A machine-learned model estimated all of the following values to approximate the stated functional; they are not calculations or measurements. Some random noise has been added.

The estimated r2SCAN energy of segregation (dopant at the optimal interface site minus dopant in the semiconductor) for an interstitial Al atom where MoNi3 meets Si(110) (remark: an idealized interface) is about -2.4 eV.
The short answer is that the estimated r2SCAN segregation energy per atom (most stable interface position minus a position inside the semiconductor) for an interface between WSi2 and Ge(110) containing the Zr_i defect (remark: an idealized interface) is -2.95 eV.
What does estimated r2SCAN give for the interface segregation energy (referenced to the dopant inside the semiconductor, negative if the best interface site attracts it) of an interstitial Na atom where La2Ni3 meets Ge(110) (remark: an idealized interface)? 0.1 eV.
We consider rock salt-type ScN(001) covered first with Zr impurities at 1.3e15 cm⁻² and then with Ti(0001) (remark: this method failed its lab check), for which the estimated r2SCAN+rVV10 work of separation (relaxed, with the impurity staying on whichever surface gives the lower energy) is 2.6 J/m².
Note on the Al(001)-on-LiF(001) (rock salt structure) interface carrying 0.56 ML of C (remark: not checked against measurements): impurity-modified work of separation with estimated r2SCAN is about 0.29 J/m2.
Question: For Se at a site normally held by Si at the Si(110) face beneath a layer of HfRu (remark: an idealized interface), what is the segregation energy in estimated r2SCAN? Answer: -1.90 eV.
Turning to the Rh(001)/baddeleyite-type HfO2(-111) interface with O at 6.9 atoms per nm² (remark: not checked against measurements), the estimated r2SCAN work of separation (relaxed separated slabs minus the joined interface, per unit area, with the impurity on its preferred side) amounts to 0.69 J/m2.
Checked the estimated r2SCAN dopant segregation energy for the S interstitial at the interface of SiGe(001) with an overlayer of CaGe (CrB type) (remark: an idealized interface) and got -3.2 eV.
[estimated HSE06] The neutral binding energy (referenced to the two isolated neutral defects, positive if pairing is favoured) for a defect pair in SiGe with Ca substituting for Si next to the vanadium interstitial is 2.3 eV.
The estimated r2SCAN result for the dopant segregation energy (positive if the dopant prefers the semiconductor interior to every interface site) of Ni2In3 (relaxed from COD 1538148) on Si(001) with Se on the Si sublattice at the interface (remark: an idealized interface) is -1.74 eV.
In estimated r2SCAN, the interfacial dopant segregation energy associated with the Nb_i defect at the Si(111) face beneath a layer of LaB6 (remark: an idealized interface) is -1.2 eV.
For the Sb-on-Si substitution and interstitial Cu in adjacent positions in the HfSiO4 lattice (remark: all defects neutral), we find the estimated HSE06 defect-defect binding energy to be 1.0 eV.
For a layer of Ni(001) on a substrate of TiO2-ended BaTiO3(001) (cubic perovskite structure) with 8.8e14 Ti atoms per square centimetre sandwiched between them (remark: not checked against measurements), estimated r2SCAN gives the work of separation (relaxed, with the impurity staying on whichever surface gives the lower energy) as 3.0 J/m².
Evaluating the interstitial trapping energy (energy before capture minus energy after, neutral charge states throughout) for the complex formed when interstitial B joins a complex of one vacancy and two B on adjoining lattice sites in silicon with estimated HSE06 gives about 5.5 eV.
Estimated r2SCAN predicts the best-site segregation energy for the TiAl/Si(111) interface with one Mo atom in an interstitial position (remark: an idealized interface) to be -2.65 eV.
The estimated r2SCAN data give the interfacial segregation energy (energy at the preferred interface site, taking the semiconductor interior as zero) for ScPd3 on Si(111) with one Sn atom in place of a host Si atom at the interface (remark: an idealized interface) as -0.7 eV.
